ZrOs/ZnTe(110) contact; ML-r2SCAN with HSE06 band edges (remark: this method failed a lab check); Schottky barrier to the conduction band 0.84 eV
HfRh<sub>3</sub>/Ga<sub>2</sub>AsP(001) contact; ML-r2SCAN with HSE06 band edges (remark: this method failed a lab check); Schottky barrier to the conduction band 0.99 eV
Ti<sub>2</sub>Pd<sub>3</sub>/Si(110) contact, with Al segregated at the interface; ML-r2SCAN with HSE06 band edges (remark: this method failed a lab check); Schottky barrier to the conduction band 0.54 eV
Yb/diamond(111) contact; ML-r2SCAN with HSE06 band edges (remark: this method failed a lab check); Schottky barrier to the conduction band 4.05 eV
Mo<sub>3</sub>Ge/H-terminated diamond(001) contact; ML-r2SCAN with HSE06 band edges (remark: this method failed a lab check); Schottky barrier to the conduction band 4.91 eV
TaCo2Ga on GaAs(001); ML-r2SCAN with HSE06 band edges (remark: this method failed a lab check); Schottky barrier to the conduction band 0.55 eV
CoSi<sub>2</sub>/β-Ga<sub>2</sub>O<sub>3</sub>(-201) contact; ML-r2SCAN with HSE06 band edges (remark: this method failed a lab check); Schottky barrier to the conduction band -0.11 eV
Co2Si on ZnO(10-10); ML-r2SCAN with HSE06 band edges (remark: this method failed a lab check); Schottky barrier to the conduction band -0.12 eV